Task: estimate the ML-r2SCAN+rVV10 result for a R-3m Sb (0001)/Fd-3m C (100) junction.
Answer: shortest distance across the interface 2.16 angstrom

Task: estimate the ML-r2SCAN+rVV10 result for P63/mmc Co(10-11) on Fm-3m HfO2(111), fit 2.
Answer: shortest distance across the interface 1.97 angstrom

Task: estimate the ML-r2SCAN+rVV10 result for a P3121 GeO2 (10-10)/P-3m1 Pr2O3 (0001) junction.
Answer: shortest distance across the interface 1.75 angstrom

Task: estimate the ML-r2SCAN+rVV10 result for a Fm-3m AgBr (100)/I-42d ZnSiAs2 (101) junction.
Answer: shortest distance across the interface 2.46 angstrom